Output of a DFT surrogate for real and hypothetical materials (not first-principles results):

At the ML model of a learned potential level, amorphous La64Sb36 oxynitride with 29% N shows a density ρ of 5.64 g/cc.

At the ML model of a learned potential level, amorphous Sr48Si42Ti10 oxide shows a density ρ of 3.63 g/cc.

According to an ML model of a learned potential, Se59Te41 glass has a density ρ of 4.93 g/cc.

According to an ML model of a learned potential, SiO2-MgO-Al2O3 glass (molar ratio 73.2:23.7:3.1) has a density ρ of 2.36 g/cc.

According to an ML model of a learned potential, Si0.55Ta0.24Sr0.21O1.1N0.54 glass has a density ρ of 4.50 g/cc.

According to an ML model of a learned potential, Si0.73Sc0.27O1.55N0.21 glass has a density ρ of 2.66 g/cc.

According to an ML model of a learned potential, SiO2-doped TiO2 glass (19 mol% SiO2) has a density ρ of 3.83 g/cc.

At the ML model of a learned potential level, S70Si18Ge12 glass shows a density ρ of 1.85 g/cc.

At the ML model of a learned potential level, Al0.52Si0.48O0.93N0.54 glass shows a density ρ of 2.82 g/cc.

At the ML model of a learned potential level, S42Sb30Ge28 glass shows a density ρ of 4.27 g/cc.

According to an ML model of a learned potential, amorphous Ge32Ga15S28Te25 has a density ρ of 4.48 g/cc.

At the ML model of a learned potential level, amorphous Ta32La31Al26Sb11 oxide shows a density ρ of 5.96 g/cc.

According to an ML model of a learned potential, Ge40Ga36Sb24 glass has a density ρ of 5.13 g/cc.

According to an ML model of a learned potential, Te79Si11Ga10 glass has a density ρ of 5.13 g/cc.

At the ML model of a learned potential level, SiO2-TiO2-Sc2O3 glass (molar ratio 48.9:40:11.1) shows a density ρ of 3.10 g/cc.

According to an ML model of a learned potential, Ge0.54In0.46O1.38N0.26 glass has a density ρ of 4.48 g/cc.

At the ML model of a learned potential level, Te40Se38Ge22 glass shows a density ρ of 4.70 g/cc.

According to an ML model of a learned potential, SiO2-Al2O3-La2O3 glass (molar ratio 76.5:12.3:11.1) has a density ρ of 3.10 g/cc.

According to an ML model of a learned potential, amorphous As38Si7Se34Te21 has a density ρ of 4.41 g/cc.

At the ML model of a learned potential level, Te38Ge32S19Ga11 glass shows a density ρ of 4.79 g/cc.

At the ML model of a learned potential level, As59Ge20Te18Se3 glass shows a density ρ of 4.91 g/cc.

At the ML model of a learned potential level, Al2O3-Sc2O3-SiO2-TiO2 glass (molar ratio 61.9:15:14.2:8.8) shows a density ρ of 3.05 g/cc.

According to an ML model of a learned potential, amorphous Si96Y4 oxynitride with 11% N has a density ρ of 2.42 g/cc.

At the ML model of a learned potential level, amorphous Ga45Se55 shows a density ρ of 4.50 g/cc.

At the ML model of a learned potential level, Si0.7Al0.3O1.15N0.47 glass shows a density ρ of 2.65 g/cc.

According to an ML model of a learned potential, Te56Sb26Ge10Ga8 glass has a density ρ of 5.75 g/cc.

According to an ML model of a learned potential, amorphous S17Ga29Se38Te16 has a density ρ of 4.48 g/cc.

According to an ML model of a learned potential, S73Sb16Te11 glass has a density ρ of 3.41 g/cc.

At the ML model of a learned potential level, SiO2-MgO-Ta2O5 glass (molar ratio 54.5:40.8:4.7) shows a density ρ of 3.14 g/cc.

At the ML model of a learned potential level, Mg0.43Si0.31Ta0.14Ti0.12O0.98N0.44 glass shows a density ρ of 4.02 g/cc.

According to an ML model of a learned potential, amorphous Sb19Ge21Se60 has a density ρ of 4.68 g/cc.

According to an ML model of a learned potential, Se40Te39As16Si5 glass has a density ρ of 4.75 g/cc.